Estimates from a network trained on simulations for real and hypothetical materials (not calculations).

I4/mcm V5Si3(110) on Fm-3m Pd(111) by ML-r2SCAN+rVV10 (remark: this method failed a lab check) => separation work 5.1 J m-2
tetragonal InGaP$_2$(112) [zincblende (110)] with a 3R-CuCrO$_2$(1-102) overlayer by ML-r2SCAN+rVV10 (remark: this method failed a lab check) => separation work 0.8 J m-2